Estimated by a model fitted to DFT

Q: What does ML-r²SCAN give for Co diffusing interstitially in ordered zinc-blende SiGe (F-43m) (2+ charge state)?
A: The migration barrier is 0.6 eV.

Q: What does surrogate HSE give for an In–Sr defect pair (In_W–Sr_W) in 2H-WS2 (remark: shallow levels aren't counted)?
A: The (2-/3-) charge transition level above the VBM is 1.26 eV.

Task: estimate the estimated HSE result for Si on Sn's site next to W on Sn's site in α-SnO (P4/nmm).
Answer: binding energy (> 0 is attractive) for neutral pair from neutral constituents -0.02 eV

Q: What does ML-estimated HSE give for a Li–Sb defect pair (Li_Zr–Sb_Zr) in m-ZrO2?
A: The binding energy (> 0 is attractive) for (Li_Zr-Sb_Zr)′′′′ formed from Li_Zr′′′ + Sb_Zr′ is -0.21 eV.

Task: estimate the ML-estimated HSE result for a C–I defect pair (C_Hf–I_O) in polar orthorhombic HfO2 (Pca2_1) (remark: shallow levels aren't counted).
Answer: (3+/+) charge transition level above the VBM 1.27 eV

Task: estimate the estimated HSE result for F on O's site next to P on O's site in theta-Al2O3 (C2/m) (remark: shallow levels aren't counted).
Answer: (5+/4+) charge transition level above the VBM 0.07 eV

Task: estimate the estimated HSE result for a Cl–S defect pair (Cl_C–S_C) in diamond (C) (remark: shallow levels aren't counted).
Answer: (3+/2+) charge transition level above the VBM 0.94 eV

Q: What does estimated HSE give for a C–Cu defect pair (C_i–Cu_i) in zinc-blende GaP (F-43m)?
A: The binding energy (> 0 is attractive) for neutral pair from neutral constituents is 1.86 eV.

Q: What does surrogate HSE give for a Sb–Co defect pair (Sb_Sn–Co_i) in rutile SnO2?
A: The binding energy (> 0 is attractive) for neutral pair from neutral constituents is -0.42 eV.

Q: What does ML-estimated HSE give for a Nb–Te defect pair (Nb_Zr–Te_O) in zircon (ZrSiO4)?
A: The binding energy (> 0 is attractive) for neutral pair from neutral constituents is 0.56 eV.

Task: estimate the estimated HSE result for B on Hf's site next to Si on Zr's site in HfZrO4 (Pc) (an ordered alloy).
Answer: binding energy (> 0 is attractive) for neutral pair from neutral constituents 0.86 eV

Task: estimate the surrogate HSE result for a La–Na defect pair (La_Mg–Na_i) in rock-salt MgO.
Answer: binding energy (> 0 is attractive) for neutral pair from neutral constituents 0.06 eV

Q: What does surrogate HSE give for a Na–Co defect pair (Na_Ti–Co_i) in anatase TiO2?
A: The binding energy (> 0 is attractive) for (Na_Ti-Co_i)^{×} formed from Na_Ti′′′ + Co_i^{•••} is 1.37 eV.

Task: estimate the ML-HSE result for a F–N defect pair (F_i–N_i) in 4H-SiC.
Answer: binding energy (> 0 is attractive) for (F_i-N_i)^{••} formed from F_i^{•} + N_i^{•} 1.7 eV

Q: What does ML-estimated HSE give for a Be–La defect pair (Be_B–La_B) in h-BN?
A: The binding energy (> 0 is attractive) for (Be_B-La_B)′ formed from Be_B′ + La_B^{×} is 0.22 eV.

Task: estimate the estimated HSE result for a Lu–N defect pair (Lu_Sc–N_i) in bixbyite Sc2O3.
Answer: binding energy (> 0 is attractive) for (Lu_Sc-N_i)′′ formed from Lu_Sc^{×} + N_i′′ 0.23 eV

Task: estimate the ML-estimated HSE result for a B–Mo defect pair (B_Be–Mo_Be) in bromellite (BeO).
Answer: binding energy (> 0 is attractive) for neutral pair from neutral constituents 1.77 eV

Task: estimate the ML-predicted HSE result for a Lu–Ti defect pair (Lu_Ga–Ti_Ga) in beta-Ga2O3 (C2/m).
Answer: binding energy (> 0 is attractive) for Fermi energy at the conduction band edge 0.04 eV

Q: What does ML-predicted HSE give for a Be–Co defect pair (Be_i–Co_i) in diamond-cubic Ge (Fd-3m)?
A: The binding energy (> 0 is attractive) for (Be_i-Co_i)^{•} formed from Be_i^{×} + Co_i^{•} is 0.56 eV.

Task: estimate the ML-predicted r²SCAN result for W-vacancy-assisted migration of W-site Na in bcc W (Im-3m).
Answer: migration barrier 2.03 eV

Q: What does estimated HSE give for P on O's site next to Ti on Zn's site in InGaZnO4 (P2/m) (an ordered alloy)?
A: The binding energy (> 0 is attractive) for neutral pair from neutral constituents is 1.88 eV.

Task: estimate the ML-predicted HSE result for interstitial H next to interstitial Mn in rutile GeO2 (P42/mnm) (remark: shallow levels aren't counted).
Answer: (5+/4+) charge transition level above the VBM 0.14 eV

Task: estimate the ML-r²SCAN result for Ge migration by the interstitial mechanism in BAs (F-43m) (zinc-blende, charge +2).
Answer: migration barrier 1.9 eV

Task: estimate the ML-HSE result for F on As's site next to N on As's site in zinc-blende GaAs (F-43m).
Answer: binding energy (> 0 is attractive) for (F_As-N_As)^{••} formed from F_As^{••} + N_As^{×} 0.31 eV

Q: What does ML-estimated HSE give for a Na–S defect pair (Na_Si–S_O) in alpha-quartz SiO2?
A: The binding energy (> 0 is attractive) for (Na_Si-S_O)^{•} formed from Na_Si^{×} + S_O^{•} is 6.14 eV.

Q: What does ML-estimated r²SCAN give for Zn-vacancy-assisted migration of Zn-site Nb in zinc-blende ZnS (F-43m) (1+ charge state)?
A: The migration barrier is 1.69 eV.

Task: estimate the surrogate HSE result for N on O's site next to Zr on Si's site in Si2N2O (Cmc21).
Answer: binding energy (> 0 is attractive) for (N_O-Zr_Si)^{••} formed from N_O^{•} + Zr_Si^{×} + h⁺ 1.03 eV

Task: estimate the ML-HSE result for a Ti–H defect pair (Ti_Si–H_i) in c-Si.
Answer: binding energy (> 0 is attractive) for neutral pair from neutral constituents 0.28 eV

Task: estimate the surrogate HSE result for a Ge–Li defect pair (Ge_Si–Li_i) in beta-Si3N4.
Answer: binding energy (> 0 is attractive) for neutral pair from neutral constituents 0.77 eV

Q: What does surrogate HSE give for a Sr–Zn defect pair (Sr_Al–Zn_Al) in wurtzite AlN (P6_3mc) (remark: shallow levels aren't counted)?
A: The (-/2-) charge transition level above the VBM is 2.1 eV.

Q: What does estimated HSE give for F on N's site next to Mo on Ga's site in wurtzite GaN (P63mc) (remark: shallow levels aren't counted)?
A: The (3+/2+) charge transition level above the VBM is 1.15 eV.

Task: estimate the ML-estimated HSE result for a Nb–Mn defect pair (Nb_La–Mn_i) in A-La2O3 (remark: shallow levels aren't counted).
Answer: (2-/3-) charge transition level below the CBM 0.17 eV